crystal & symmetry & theory & static permittivity \\
\hline
Na$_{2}$HfO$_{3}$ & P2$_{1}$/c, No. 14 & ML-r2SCAN meta-GGA & 13 \\
Ca$_{2}$Pt$_{3}$O$_{8}$ & R$\bar{3}$m, No. 166 & ML-r2SCAN meta-GGA & 9 \\
Zn$_{3}$Al$_{2}$O$_{6}$ & P6$_{3}$cm, No. 185 & ML-r2SCAN meta-GGA & 9 \\
TiVCo$_{2}$SnBi & P$\bar{4}$m2, No. 115 & ML-r²SCAN and r²SCAN+rVV10 & 39 \\